Surrogate-model predictions

surrogate r2SCAN+rVV10 gives the hexagonal YSi2(11-20)/tetragonal Mg2NF(001) interface (remark: this method failed a lab check: work of separation) a work of separation of 0.86 J m⁻². surrogate r2SCAN+rVV10 gives the monoclinic TaTe2(20-1)/orthorhombic BaPd(010) interface a work of separation of 1.1 J m⁻². surrogate r2SCAN+rVV10 predicts that the cubic Pd3Sn(111)/cubic VIr3(111) interface has a work of separation of 4.11 J m⁻². surrogate r2SCAN+rVV10 gives the tetragonal ZnAl2Te4(100)/tetragonal PbBrF(001) interface a work of separation of 0.18 J m⁻². surrogate r2SCAN+rVV10 predicts that the hexagonal NiAs(10-10)/orthorhombic Sr3SiO(100) interface (remark: this method failed a lab check: work of separation) has a work of separation of 1.69 J m⁻². surrogate r2SCAN+rVV10 predicts that Rh(111) on a Hf-terminated HfB2(0001) (aluminium diboride type) substrate (remark: this method has passed no lab check, and failed one on pairs that react) has a work of separation of 6.13 J m⁻². surrogate r2SCAN+rVV10 gives the cubic SrTe(100)/orthorhombic Si2CN4(100) interface a work of separation of 0.72 J m⁻². surrogate r2SCAN+rVV10 gives the hexagonal MgB2(10-11)/hexagonal ZrTe(10-10) interface a work of separation of 0.71 J m⁻². surrogate r2SCAN+rVV10 gives the orthorhombic Pd3B(010)/hexagonal MoN(11-20) interface a work of separation of 3.53 J m⁻². surrogate r2SCAN+rVV10 gives the hexagonal TaS2(0001)/TiSi2(111) (Fddd) interface a work of separation of 0.88 J m⁻². surrogate r2SCAN+rVV10 predicts that the W(111) (Im-3m)/tetragonal Pt2Si(100) interface has a work of separation of 4.3 J m⁻². surrogate r2SCAN+rVV10 gives R3m NiS(11-20) on P6/mmm TaB2(0001) a work of separation of 3.86 J m⁻². surrogate r2SCAN+rVV10 predicts that the orthorhombic CaAg(010)/orthorhombic GeSe(100) interface (remark: this method failed a lab check: work of separation) has a work of separation of 1.23 J m⁻². surrogate r2SCAN+rVV10 gives the tetragonal Ta4N5(100)/tetragonal CoGa3(001) interface a work of separation of 2.48 J m⁻². surrogate r2SCAN+rVV10 predicts that the tetragonal MnPd(001)/cubic YPd3(100) interface has a work of separation of 4.35 J m⁻². surrogate r2SCAN+rVV10 gives the tetragonal CuAu(001)/cubic Ra(110) interface a work of separation of 2.01 J m⁻².